Estimates from a network trained on simulations for real and hypothetical materials.

ML-r²SCAN+rVV10 gives the Pb<sub>3</sub>As<sub>2</sub>Te<sub>6</sub> bilayer (remark: this method failed a lab check) a work of adhesion of 0.349 J/m². ML-r²SCAN+rVV10 predicts that rhombohedral CuGaO<sub>2</sub>(01-12) with a cubic GaN(110) overlayer (remark: this method failed a lab check) has an interfacial work of separation of 1.64 J/m². ML-r²SCAN gives NdOH (space group C2) an electronic contribution to the dielectric constant of 4.67. ML-r²SCAN+rVV10 with HSE06 band edges predicts that the orthorhombic Ag<sub>3</sub>Sn(001)/tetragonal Ba<sub>4</sub>As<sub>2</sub>O(001) contact (remark: this method failed a lab check) has an electron injection barrier of 0.42 eV.